Estimates, from a fitted model

# ML-estimated band gap [eV]; ML-estimated Debye temperature θ_D [kelvin]
Ba2ScInTe5 = 1.2 180
Sr3V2(SeO4)4 = 2.7 330
ordered Rb0.5Li0.5NH2 (Pnma, No. 62) = 3.7 330
HfIrSb = 1.8 270
Zn2.42Cd0.58P2 = 1.2 300
Sr2SiTe2S2 = 2.1 210
F1.6Cl0.4 = 4.9 180
Ni0.9Fe0.1O = 3.7 590
Co0.1Fe0.9PS = 0.07 680
Lu2CaSe4 = 2.4 220
Tb0.85Tm0.15FeO3 = 2.0 490
Y2CrPbO5Cl = 2.3 340
Al0.91B0.09N = 5.9 940
Ag3OI = 1.2 140
Dy0.4La1.6O3 = 5.1 360
Na0.7Li0.3F = 11.3 520
AgIn0.9Sc0.1Te2 = 1.0 160
Sr0.1764Ba1.5876H2.529I = 3.1 210
Ni4GeN4 = 1.4 530
RbLaSnSe4 = 2.1 160
ErAgS1.6Se0.4 = 2.2 220
Cs3Sb0.7In1.3Cl9 = 3.4 150
EuI3 = 1.7 120
Ag0.6Cu2.4AsS4 = 1.4 290